compound  space group  case  theory  result
Y2Ir3Sr  No. 166  -  ML-r²SCAN  cohesive energy with SOC 5.6 eV per atom
Ba8Ca4Zr6Sc4In2O33  No. 123  at 300 kelvin  ML-r²SCAN  constant-volume heat capacity 2.4 MJ/(m³ K)
In2SbN  No. 129  -  ML-r²SCAN  absorption cross section per unit volume of a small sphere in water from 400 to 700 nm 8.2 μm²/μm³
Ca8O13Cl3  No. 6  -  ML-r2SCAN+U  electron density-of-states effective mass 6 m_0